Estimated by a model fitted to DFT

Within estimated r2SCAN+rVV10, the Cd(0001)–W2C(111) (ζ-Fe2N structure) interface (remark: this method has passed no lab check, and failed one on pairs that react) is found to have an interface separation energy of 2.2 J m-2.
hexagonal Tc(0001) grown on hexagonal WB2(0001) was studied in estimated r2SCAN+rVV10, where its work of separation per unit area equals 5.6 J m-2.
cubic ScAl3(100) grown on B2 HoRh(111) was studied in estimated r2SCAN+rVV10, where its work of separation per unit area equals 3.5 J m-2.
tetragonal Ta2Ni(110) grown on fcc Ag(110) was studied in estimated r2SCAN+rVV10, where its work of separation per unit area equals 3.4 J m-2.
I4/mmm In(101) on I4/mcm Co2B(101) was studied in estimated r2SCAN+rVV10, where its work of separation per unit area equals 2.4 J m-2.
Ti(0001) on HfO2(001) (tetragonal zirconia structure) was studied in estimated r2SCAN+rVV10 (remark: this method failed a lab check: a work of adhesion's change between two substrates), where its interface separation energy equals 3.1 J m-2.
trigonal ZrTe2(0001) grown on tetragonal PtS(101) was studied in estimated r2SCAN+rVV10 (remark: this method failed a lab check: work of separation), where its work of separation per unit area equals 0.4 J m-2.
the Pd(111)–Mo2N(100) (anti-anatase structure) interface was studied in estimated r2SCAN+rVV10 (remark: this method has passed no lab check, and failed one on pairs that react), where its interface separation energy equals 3.7 J m-2.
monoclinic Pd5B2(100) grown on orthorhombic Ta3S2(010) was studied in estimated r2SCAN+rVV10, where its work of separation per unit area equals 1.2 J m-2.
Within estimated r2SCAN+rVV10, tetragonal Ti2N(111) grown on rhombohedral NaInSe2(10-14) (remark: this method failed a lab check: work of separation) is found to have a work of separation per unit area of 2.1 J m-2.
hexagonal Co(10-10) grown on tetragonal Bi2O2Te(103) was studied in estimated r2SCAN+rVV10 (remark: this method failed a lab check: work of separation), where its work of separation per unit area equals 1.8 J m-2.
CuZn(110) on ZnO(11−20) (wurtzite structure) was studied in estimated r2SCAN+rVV10 (remark: this method failed a lab check: a work of adhesion's change between two substrates), where its interface separation energy equals 1.3 J m-2.
Cmcm ZrSi(010) on R-3m PdCoO2(0001) was studied in estimated r2SCAN+rVV10, where its work of separation per unit area equals 4.9 J m-2.
tetragonal Ta5Si3(110) grown on monoclinic Nb2Se3(10-1) was studied in estimated r2SCAN+rVV10, where its work of separation per unit area equals 2 J m-2.
rhombohedral B6P(10-11) grown on cubic LaP(100) was studied in estimated r2SCAN+rVV10, where its work of separation per unit area equals 1.6 J m-2.
R-3m CaCN2(11-20) on I41/a CaMoO4(101) was studied in estimated r2SCAN+rVV10, where its work of separation per unit area equals 0.8 J m-2.
Within estimated r2SCAN+rVV10, hcp Tl(10-10) grown on rock-salt HoS(100) is found to have a work of separation per unit area of 0.9 J m-2.
Sr(001) on SrVO3(110) (cubic perovskite structure) was studied in estimated r2SCAN+rVV10 (remark: this method has passed no lab check, and failed one on pairs that react), where its interface separation energy equals 1.6 J m-2.
Within estimated r2SCAN+rVV10, anti-ThCr2Si2-type La2BiO2(101) grown on orthorhombic CaAg(111) is found to have a work of separation per unit area of 1.6 J m-2.
Within estimated r2SCAN+rVV10, Pt3Sn(111) on SnO2(100) (rutile structure) (remark: this method failed a lab check: a work of adhesion's change between two substrates) is found to have an interface separation energy of 1.3 J m-2.
the Pt3Sn(111)–MgSiN2(100) (β-NaFeO2 structure) interface was studied in estimated r2SCAN+rVV10 (remark: this method failed its lab check), where its interface separation energy equals 2.2 J m-2.
P4/mbm Ta3B2(110) on Im-3m Ta(110) was studied in estimated r2SCAN+rVV10, where its work of separation per unit area equals 6 J m-2.
Within estimated r2SCAN+rVV10, Fm-3m Rh(100) on F-43m SiGe(110) (remark: this method failed a lab check: work of separation) is found to have a work of separation per unit area of 4.9 J m-2.
P6/mmm YCu5(10-10) on C2/m Zn2V2O7(021) was studied in estimated r2SCAN+rVV10 (remark: this method failed a lab check: work of separation), where its work of separation per unit area equals 2.3 J m-2.